Estimates, from a fitted model

Columns: ML-estimated bandgap [electronvolts]; ML-estimated heat of formation [eV/at.]
Rb5Eu4Al3O13: 3.3, -2.95
In3SbTe3: 0.64, -0.37
NaNb4TeO17: 3.1, -2.12
Ho0.04Al1.96O3: 8.4, -3.50
SmTiIO3: 2.3, -3.12
K3Sb2Br9: 2.5, -1.23
LiTiAg3Se4: 1.7, -0.69
PrCoO2: 1.3, -2.50
B0.34Ga1.66O3: 5.0, -2.32
CsSn0.1Ge0.9Br3: 2.4, -1.29
Ca7H12Br2: 4.0, -0.92
Bi2Te0.47Se2.53: 0.28, -0.27
Tl2Fe2GeS4: 1.1, -0.50
Er4Ge(SO)4: 2.7, -2.79
Na0.01K0.99Cl: 8.4, -2.27
Al0.68In0.32N: 3.6, -1.11
HgSc2Se4: 1.0, -1.41
Tl3Ag0.92Cu0.08Te2: 0.44, -0.25
Sr3Ge0.35Bi2.65Te8 [Pnma]: 0.39, -0.86
Al0.08Ga0.92Se: 2.1, -0.88
Ba1.92Sr0.08CoAg2Se2O2: 1.5, -1.50
Hg5GaInTe7.92Se0.08: 0.59, -0.26
NaLuZnSe3: 2.5, -1.48
Ni0.26Zn0.74Fe2O4: 2.0, -1.72
Sc1.8Fe0.2TiO5: 2.8, -3.53
LaNd0.06Y0.94O3: 5.6, -3.84
ZnAg2PbS4: 1.5, -0.38
Al0.33Ga0.67CuS2: 2.7, -0.83
Cu(ClO3)2 [#61]: 3.3, -0.22
Sn0.88Co0.12O2: 3.4, -1.88
La2Co1.95Zn0.05Se2O3: 1.4, -2.23
Eu2ZnGe2Se6O: 2.0, -1.31